Predictions of a model fitted to DFT (not first-principles results):

SrLi6P4S12 (P-1)
functional: ML-r²SCAN+rVV10
remark: without LO-TO splitting
top zone-centre optical mode: 618 cm-1